# Approximate values from a learned model for materials that may not exist

With ML-r2SCAN meta-GGA, we obtain for Sr4V4Si3 (space group C2/c) a predicted Eg of 0.00 eV.

Calculations on a nitrogen interstitial in MgGeN2 (magnesium germanium nitride) (space group #33) with ML-r2SCAN with HSE06 band edges (remark: further charges may be stable) yield a charge-state transition level (-/0) referenced to the VBM of 2.86 eV.

With ML-r2SCAN meta-GGA, we obtain for a ZnCr2ZrSe6(11-2) slab (space group #8) a hydrogen adsorption energy calculated with the r²SCAN functional of 0.20 eV.

With ML-r2SCAN+rVV10 with HSE06 band edges, we obtain for an aluminum interstitial in Ag2GaAlO4 (space group #15) (remark: further charges may be stable) a charge-state transition level (-/0) referenced to the VBM of 2.61 eV.

Calculations on cobalt on the magnesium site in CaMgSi (calcium magnesium silicide) (space group #62) with ML-r2SCAN with HSE06 band edges (remark: further charges may be stable) yield a charge-state transition level (-/0) referenced to the VBM of 0.07 eV.

Calculations on C16H30Al2Ta2O2 (space group #2) with ML-r2SCAN+rVV10 yield an electron band mass of 9.7 m_0.

Calculations on AcHgClO6 (space group #149) with ML-r2SCAN meta-GGA yield a formation enthalpy of -1.09 eV/atom.

With ML-r2SCAN+rVV10, we obtain for P13H14ClN5 (space group #2) a mh* of 5.8 m_0.

Calculations on CsPrTe2 (space group #166) with ML-r2SCAN meta-GGA (remark: without LO-TO splitting) yield a maximum zone-center phonon frequency (no LO-TO splitting) of 141 1/cm.

Calculations on aluminum on the beryllium site in MgZnBeO3 (space group #15) with ML-DD-RSH-CAM (remark: further charges may be stable) yield a charge-state transition level (0/+) referenced to the VBM of 6.46 eV.

With ML-r2SCAN meta-GGA, we obtain for a GaTh2Hf3N3(041) slab (space group #63) a work function of 3.19 eV.

Calculations on In0.375Ga0.625As0.5625P0.4375/Hg0.125Mg0.875S on GaAs(001) with ML-HSE06 + SOC (remark: this method failed a lab check) yield a valence band offset (In0.375Ga0.625As0.5625P0.4375 relative to Hg0.125Mg0.875S) of 1.93 eV.